compound	space group	case	method	remark	result
monoclinic NiMo2O7	P2/c	-	ML-r²SCAN+U	-	predicted energy gap 2.5 eV
cubic Zr2NbGe	Fm-3m	-	ML-r²SCAN	-	predicted energy gap 0.0 eV
PtMn/SiO2	-	-	ML-r²SCAN	a learned potential made the glass	work of separation W_sep without relaxation 0.8 J/m^2
RaY10GeC2	P21212	-	ML-r²SCAN	-	room-temperature resistivity 185 uOhm cm
triclinic K3Sc2TaTe6S	P-1	-	ML-r²SCAN+rVV10	-	bulk modulus 27 GPa
Ba12Ca4Mo8S27O9	C2	-	ML-r²SCAN+U	-	shear elastic modulus 20 GPa
Ti0.7Si0.3O1.22N0.52/GaN interface	-	-	ML-r²SCAN with hybrid band edges	a learned potential made the glass; this method failed a lab check	conduction band offset (CBO, Ti0.7Si0.3O1.22N0.52 relative to GaN) 0.7 eV
monoclinic MgMn3O4	P2/m	-	ML-r²SCAN+U	-	bulk modulus 157 GPa
trigonal Gd2O2S	P-3m1	at a temperature of 300 K	ML-r²SCAN	-	monoisotopic lattice thermal conductivity 15 W m⁻¹ K⁻¹
a-SiO2/(Rb,Mg)Ox/a-HfO2 (Rb:Mg = 75:25 in the interlayer)	-	-	ML-r²SCAN	a learned potential made the glass; this method failed a lab check; the HfO2 is largely crystalline	threshold-voltage change (ΔVTH) -1.79 V
tetragonal LaOCl	P4/nmm	at a temperature of 300 K	ML-r²SCAN	-	monoisotopic lattice thermal conductivity 6 W m⁻¹ K⁻¹
Sc8SbSi7O28	Cm	(11-1) surface	ML-RPBE	-	Ead of H using RPBE -0.5 eV
a-Al2O3-SrO-SiO2-Ta2O5 (molar ratio 25:48.7:23.1:3.2)	-	-	an ML model of a learned potential	-	density 3.8 g/cm³
rhombohedral K2RbTl3HgCl8	R-3m	-	ML-r²SCAN+rVV10	-	average electron effective mass 0.9 m_0
cubic TiRh3 (221)	Pm-3m	-	ML-r²SCAN	-	surface formation energy 2.6 J/m^2
tetragonal Sr4Si2N (112)	I41/amd	-	ML-r²SCAN	-	electron work function 2.2 eV
Mo (110) on a CaWO4 (112) substrate	-	-	ML-r²SCAN+rVV10 with HSE06 band edges	-	electron barrier height 1.1 eV
trigonal KRbH2SeS	P312	-	ML-HSE	-	predicted energy gap 3.9 eV
amorphous Al40Y36Si17Ta7 oxide	-	-	ML-r²SCAN	a learned potential made the glass	formation energy -3.3 eV/atom
tetragonal HfCr2Te4P2Se18	P42/m	-	ML-r²SCAN and r²SCAN+rVV10	-	optical dielectric constant 9
monoclinic Hf3V2InGaSi (010)	P21/m	-	ML-r²SCAN	-	electron work function 4.2 eV
hexagonal Pu6ZnTe2 (11-21)	P-62m	-	ML-r²SCAN	-	surface formation energy 0.8 J/m^2
GaAl4P5	P21	(001) surface	ML-r²SCAN	-	surface formation energy 1.0 J/m^2
trigonal Na24Cr3CuHg2Pt8	P3m1	-	ML-r²SCAN	-	predicted energy gap 0.0 eV